Predictions of a model fitted to DFT for real and hypothetical materials (not first-principles results)

Crystal; Method; Remark; W_sep [J/m2]
CuPd(110)/V2O5(001) (shcherbinaite structure) interface; ML-r2SCAN+rVV10; this method failed a lab check; 0.88
Ta(110)/Pb-terminated PbTiO3(100) (tetragonal perovskite structure) interface; ML-r2SCAN+rVV10; this method failed a lab check; 1.48
Cu(111)/PdSi(111) (MnP structure) interface; ML-r2SCAN+rVV10; this method failed a lab check; 2.87
Ni(001) on NbC(001) (rock salt structure); ML-r2SCAN+rVV10; this method failed a lab check; 3.45
Zr(0001)/TaSi2(11−21) (C40 structure) interface; ML-r2SCAN+rVV10; this method failed a lab check; 4.08
Nb(110) on B-ended ScB2(11−21) (aluminium diboride structure); ML-r2SCAN+rVV10; this method failed a lab check; 5.24
Be(0001)/NbC(001) (rock salt structure) interface; ML-r2SCAN+rVV10; this method failed a lab check; 2.06
Cr(110)/BaSO4(100) (baryte structure) interface; ML-r2SCAN+rVV10; this method failed a lab check; 0.79
Ta(110)/Mo5Si3(101) (W5Si3 structure) interface; ML-r2SCAN+rVV10; this method failed a lab check; 4.90
Au(001) on La2O3(0001) (A-type sesquioxide structure); ML-r2SCAN+rVV10; this method failed a lab check; 0.84
Cu3Au(111)/VSi2(0001) (C40 structure) interface; ML-r2SCAN+rVV10; this method failed a lab check; 2.99
Nb(110)/Pd2Si(0001) (Fe2P structure) interface; ML-r2SCAN+rVV10; this method failed a lab check; 3.68
Ga(010)/TiSi(110) (FeB structure) interface; ML-r2SCAN+rVV10; this method failed a lab check; 2.06
CuZn(110)/CaO(110) (rock salt structure) interface; ML-r2SCAN+rVV10; this method failed a lab check; 1.51
Sn(100) on Pd-ended PdCoO2(0001) (delafossite structure); ML-r2SCAN+rVV10; this method failed a lab check; 3.64
Ag(001)/YAlO3(100) (orthorhombic perovskite structure) interface; ML-r2SCAN+rVV10; this method failed a lab check; 0.93
CoAl(110) on Mo2C(101) (ζ-Fe2N structure); ML-r2SCAN+rVV10; this method failed a lab check; 3.66
V(110)/B-terminated Mo2B(001) (CuAl2 structure) interface; ML-r2SCAN+rVV10; this method failed a lab check; 5.73
Na(110)/TiO2(101) (anatase structure) interface; ML-r2SCAN+rVV10; this method failed a lab check; 1.12
Ag(111)/Ta2C(01−11) (anti-CdI2 structure) interface; ML-r2SCAN+rVV10; this method failed a lab check; 2.48
Y(0001)/TaN(110) (rock salt structure) interface; ML-r2SCAN+rVV10; this method failed a lab check; 3.75
Au(111) on W2B(101) (CuAl2 structure); ML-r2SCAN+rVV10; this method failed a lab check; 3.47
Ag(001)/LiYF4(101) (scheelite structure) interface; ML-r2SCAN+rVV10; this method failed a lab check; 0.40
Cu(001)/TiSi2(010) (C54 structure) interface; ML-r2SCAN+rVV10; this method failed a lab check; 3.13
Ru(0001)/LiTaO3(11−20) (lithium niobate structure) interface; ML-r2SCAN+rVV10; this method failed a lab check; 1.77
CuAu(101)/WSi2(001) (molybdenum disilicide structure) interface; ML-r2SCAN+rVV10; this method failed a lab check; 2.83
W(110) on TaC(001) (rock salt structure); ML-r2SCAN+rVV10; this method failed a lab check; 4.01
Ni(001) on Ti-ended Ti2AlC(0001) (211 MAX structure); ML-r2SCAN+rVV10; this method failed a lab check; 5.63
Pd(001)/HfO2(−111) (baddeleyite structure) interface; ML-r2SCAN+rVV10; this method failed a lab check; 1.37
Pt(111)/LaAlO3(11−20) (rhombohedral perovskite structure) interface; ML-r2SCAN+rVV10; this method failed a lab check; 1.34
Ag(111)/CaMoO4(112) (scheelite structure) interface; ML-r2SCAN+rVV10; this method failed a lab check; 0.55
W(110)/LaPO4(001) (monazite structure) interface; ML-r2SCAN+rVV10; this method failed a lab check; 1.13